Estimates from a network trained on simulations for materials that may not exist.

amorphous Al64Si30Sr6 oxide was studied in an ML model of a learned potential, where its mass density (ρ) equals 2.79 g/cc.
Within an ML model of the study of a defect (r2SCAN, against HSE06's band edges, with one trapped carrier's self-interaction removed), Mg substituting for Al in InAlS₃ in P6₁ (remark: further charges may be stable) is found to have a formation energy of the defect with the Fermi level at mid-gap, under growth conditions that favour it of 0.63 eV.